Ta₃Tl₄SbO₁₆ in Cmmm; ML-DFT (r2SCAN); total (electronic + ionic) dielectric constant: 37.0
NaAc3Mn2O9 in P213; ML-PBEsol+U; total (electronic + ionic) dielectric constant: 32.6